TiCo3 on AlAs(001) was studied in ML-r2SCAN, where its interface energy E_int equals 1.2 J/m^2.
Within ML-r2SCAN+U, RhPa₂BO₈ (No. 8) is found to have a CBM effective mass of 5 m_e.